P-31m CaSb2O6(10-11) on F-43m GaAs(110), fit 3 by ML-r²SCAN+rVV10 with HSE06 band edges → E_v(film) - E_v(substrate) -3.65 eV
amorphous Ta-Hf-O-N (cation ratio Ta:Hf = 52:48, N/(N+O) = 0.05) by ML-r²SCAN+rVV10 (remark: a learned potential made the glass) → Young modulus 122 GPa
BaCa₂MgSi₂O₈ in P3̄ by ML-r2SCAN meta-GGA → electronic dielectric constant 3.10
Th₃Ta₂Zn₄ in P6̄2m by ML-r2SCAN meta-GGA → bulk modulus 97 GPa
face-centered cubic Pd, Au at infinite dilution by ML-r2SCAN meta-GGA → heat of solution with respect to the pure elemental solute -0.13 eV
amorphous Si–Sb–Te–Se (28 at.% Si, 23 at.% Sb, 17 at.% Te and 32 at.% Se) by ML-HSE06 hybrid DFT (remark: a learned potential made the glass) → predicted bandgap energy with band tails omitted 1.81 eV
amorphous Ge–Si–Se–S (49 at.% Ge, 5 at.% Si, 14 at.% Se and 32 at.% S) by an ML model of a learned potential → density 3.79 g cm⁻³
Nb₂Cr₃AgSnPO₆ in P4mm by ML-r2SCAN meta-GGA → shear modulus 59 GPa
Sn₈SbN₇ in Imma by ML-r2SCAN meta-GGA → bulk modulus 80 GPa
Cd₂InAsO₂ in Pmn2₁, (130) face by ML-r2SCAN meta-GGA → γ_surf 0.55 J/m²
amorphous Si53Ni29B12Ti6 oxide by ML-r²SCAN with HSE06's shift (remark: a learned potential made the glass; this method failed a lab check) → predicted E_g (Tauc) 4.71 eV
YTiAsO₆ in P312 by ML-r²SCAN+rVV10 → shear modulus 83 GPa
amorphous Fe46B43Si4P7 by ML-r2SCAN meta-GGA (remark: a learned potential made the glass) → formation energy per atom -0.01 eV per atom
Au₃SbO₄ in I4̄2m by ML-r2SCAN meta-GGA → formation enthalpy -0.30 eV per atom
GeSeO₃ in P3m1 by ML-r2SCAN meta-GGA → predicted energy band gap 3.38 eV
In₀.₅₆₂₅Ga₀.₄₃₇₅As₀.₃₁₂₅P₀.₆₈₇₅–AlAs heterointerface on GaSb(001) by ML-HSE06 with spin–orbit coupling (remark: this method failed a lab check) → E_v(first layer) - E_v(second layer) 0.20 eV